Machine-learning estimates for materials that may not exist

We ran ML-r2SCAN+rVV10 on SnS (100) on top of Zr<sub>5</sub>Al<sub>3</sub>C (0001) (remark: this method failed a lab check) and found that its work of separation is 2.37 J m⁻².
When R-3c InF3(01-12) on I-42d SiO2(101) is calculated with ML-r2SCAN+rVV10 (remark: this method failed a lab check), the work of separation is 2.41 J m⁻².
When CoAl (110) on top of RbBr (100) is calculated with ML-r2SCAN+rVV10 (remark: this method failed a lab check), the work of separation is 0.34 J m⁻².
When TiS<sub>3</sub> (001) on top of Rb<sub>2</sub>P<sub>3</sub> (011) is calculated with ML-r2SCAN+rVV10 (remark: this method failed a lab check), the work of separation is 0.40 J m⁻².
When KSnAs (10-10) on top of TiIr<sub>3</sub> (110) is calculated with ML-r2SCAN+rVV10 (remark: this method failed a lab check), the work of separation is 2.37 J m⁻².
We ran ML-r2SCAN+rVV10 on PdCu<sub>3</sub> (111) on top of Ge<sub>2</sub>Sb<sub>2</sub>Te<sub>5</sub> (0001) (remark: this method failed a lab check) and found that its work of separation is 1.20 J m⁻².
We ran ML-r2SCAN+rVV10 on CaS (100) on top of IrSb<sub>3</sub> (110) (remark: this method failed a lab check) and found that its work of separation is 0.60 J m⁻².
When HfGe<sub>2</sub> (010) on top of MoC (10-11) is calculated with ML-r2SCAN+rVV10 (remark: this method failed a lab check), the work of separation is 3.61 J m⁻².
When Cu<sub>2</sub>HgSiTe<sub>4</sub> (110) on top of PbSe (100) is calculated with ML-r2SCAN+rVV10 (remark: this method failed a lab check), the work of separation is 0.44 J m⁻².
When R-3 La4Ti3O12(10-14) on P4/mbm Mo3B2(110), fit 2 is calculated with ML-r2SCAN+rVV10 (remark: this method failed a lab check), the work of separation is 2.20 J m⁻².
When Ti<sub>2</sub>InN (0001) on top of NbSi<sub>2</sub> (0001) is calculated with ML-r2SCAN+rVV10 (remark: this method failed a lab check), the work of separation is 4.94 J m⁻².
When Co<sub>2</sub>MnSi (110) on top of RbSmSe<sub>2</sub> (10-14) is calculated with ML-r2SCAN+rVV10 (remark: this method failed a lab check), the work of separation is 1.06 J m⁻².
We ran ML-r2SCAN+rVV10 on CaF<sub>2</sub> (110) on top of GaSb (110) (remark: this method failed a lab check) and found that its work of separation is 0.36 J m⁻².
We ran ML-r2SCAN+rVV10 on Ba<sub>3</sub>SnO (110) on top of RbGeI<sub>3</sub> (110) (remark: this method failed a lab check) and found that its work of separation is 0.85 J m⁻².
We ran ML-r2SCAN+rVV10 on TaN (10-10) [P-6m2] on top of Be (10-11), fit 4 (remark: this method failed a lab check) and found that its work of separation is 2.39 J m⁻².
When Fm-3m SnTe(110) on I4/mmm Ca4P2O(001), fit 2 is calculated with ML-r2SCAN+rVV10 (remark: this method failed a lab check), the work of separation is 0.68 J m⁻².